Calculated results with some random noise added

formula; space group; case; functional; remark; result
wurtzite ZnO; P63mc; Al on Zn's site next to Mg on Zn's site; approximate HSE06; -; binding energy (Fermi level at mid-gap) 0.31 eV
α-Al2O3; -; complex of fluorine on the oxygen site and an extra, interstitial oxygen atom; approximate HSE06; F_O–O_i(-1) has rearranged away from the named sites; binding energy evaluated at the conduction band's bottom 2.33 eV
diamond-cubic Ge; Fd-3m; nearest-neighbour configuration of the In_Ge substitutional defect and Ga at a site normally held by Ge; approximate HSE06; -; 0/-1 level relative to the VBM -0.17 eV
zinc-blende InP; -; complex of substitutional Zn on the In sublattice and Zn substituting for In; approximate HSE06; the host may rearrange around Zn_In–Zn_In(0); 0/-2 ionization level above the VBM 0.61 eV